ML-r2SCAN shifted to the HSE06 gap + spin-orbit coupling predicts that NaBiAs4O12 (space group P2_1/c, no. 14) has a 589 nm refractive index of 1.97. ML-r2SCAN+rVV10 gives K2ZrBr2Cl4 (space group C2/m, no. 12) a predicted lowest direct energy gap with spin–orbit effects of 3.54 eV. ML-r²SCAN predicts that Sm5Al19P12 (space group P-62m) has a cohesive energy (E_coh) of 4.31 eV atom⁻¹. ML-r2SCAN+rVV10 gives melt-quenched amorphous Sn0.59In0.26Ga0.12Zn0.03O1.78 (remark: a learned potential made the glass) a ⟨CN_cation⟩ of 5.67. ML-r2SCAN+rVV10 gives the strontium rhodium nitride Sr2RhN (space group I-42d, no. 122) a density of states at the Fermi energy of 0.523 per eV per atom. ML-r2SCAN+U predicts that the strontium manganese titanium oxide Sr2MnTiO6 (space group P1, no. 1) (at a temperature of 300 K) has a median phonon mean free path for heat conduction of 5.8 nm. ML-r²SCAN predicts that Y2MgSiCo (space group Pmmn, no. 59) has an interband ε_2 at 2 eV of 18.6. ML-HSE06 predicts that InGa2AsP2 (space group Cmc21) has a predicted direct band gap of 1.74 eV.